Predictions of a model fitted to DFT for known or invented materials

According to ML-r²SCAN, GeNiSr in C2/m has a longitudinal speed of sound of 3.91 km/s.
At the ML-r²SCAN level, Al2Au3Fe3K2O10 in Cc (evaluated at temperature T = 300 K) shows a volumetric heat capacity at constant volume of 2.24 MJ/(m³ K).